Neural-network predictions for known or invented materials (not first-principles results).

When LaAuSnTe3 (space group Cmcm) is calculated with ML-r2SCAN+rVV10, the CBM effective mass is 0.37 mₑ. We ran ML-r2SCAN+rVV10 with HSE06 band edges on ZnTiO3(0001) (ilmenite structure) covered by Mo(110) and found that its barrier height ΦBn is 1.08 eV. When amorphous Hf83H17 oxynitride with 31% N is calculated with ML-r2SCAN+rVV10 (remark: a learned potential made the glass), the formation energy is -2.90 eV/atom. When O_{i} in Pb2Ti3O8 (space group C2/m) (defect formation energy minimized over growth conditions) is calculated with ML-r2SCAN+rVV10 with HSE06 band edges (remark: further charges may be stable), the formation energy for EF in the middle of the band gap is 0.97 eV. When C2/c Pd5B2(201)/I-42d ZnSiAs2(110), fit 2 is calculated with ML-r2SCAN+rVV10 with HSE06 band edges (remark: this method failed a lab check), the barrier height ΦBn is 1.11 eV. When a (10-2)-oriented K3CaCl5 surface (space group C2/c) (from the bulk band edges) is calculated with ML-r2SCAN+U+rVV10, the ionization energy is 6.74 eV. When Co2Rh2Br4Cl3F11 (space group P-1) is calculated with ML-r2SCAN+U+rVV10, the E_f is -1.28 eV/atom. When Ti-terminated TiB2(0001) (aluminium diboride structure) covered by Ag(111) is calculated with ML-r2SCAN+rVV10 (remark: this method failed a lab check), the reversible work per unit area to separate the interface into two free surfaces is 3.38 J/m^2.